ML-r²SCAN predicts that Pt6GeBi in Amm2 has a formation energy of -0.13 eV/atom.
ML-r²SCAN+rVV10 gives Tl(0001) in contact with andalusite-structured Al2SiO5(101) (remark: this method failed a lab check) a work of separation of 0.39 J/m².
ML-r²SCAN gives the CaGa2P4(101) surface in I4/mmm, #139 a work function of 4.30 eV.
ML-r²SCAN+U predicts that Cd2CoTeO6 in P21/c (remark: without LO-TO splitting) has a highest zone-center phonon frequency of 712 cm-1.
ML-RPBE predicts that the (110) surface of Nb6Pd7Al16 in Fm-3m has an adsorption energy of S by RPBE of -2.70 eV.
ML-r²SCAN, quasi-harmonic to first order predicts that Ca3RuO5 in Pmma, #51 has a mean linear thermal expansion at 300 K by r2SCAN of 9.5 10⁻⁶/K.
ML-r²SCAN predicts that V4CoSi in P3m1, #156 has a bulk modulus of 201 GPa.
ML-r²SCAN predicts that ZrH/CdTe(110) has an interface energy of 0.16 J/m².
ML-r²SCAN gives an amorphous SiO2/HfO2 gate stack with 50% Sn–50% Zr oxide dipole layer (remark: a learned potential made the glass; this method failed a lab check; the HfO2 is largely crystalline) a threshold shift of -0.101 V.
ML-r²SCAN predicts that the Zn12Cu6Ru(0001) surface in R-3, #148 has an adsorption energy of S by r2SCAN of -1.30 eV.
ML-r²SCAN+rVV10 with HSE06 band edges gives an Ag(111) contact to monolayer PtSe2 (remark: this method failed a lab check) an electron barrier of 0.73 eV.
ML-r²SCAN+rVV10 with HSE06 band edges gives PrOCl(001) on top of Te2O5(001) (remark: 4f levels left out) a valence offset (film less substrate) of 0.69 eV.